Rough figures, taken from calculations and perturbed at random

[approximate HSE06] monoclinic HfO2, Si_Hf substitutional defect and the V_O defect side by side (remark: some electrons of Si_Hf–v_O(-4) may be the host's own): -2/-4 level relative to the VBM = 5.26 eV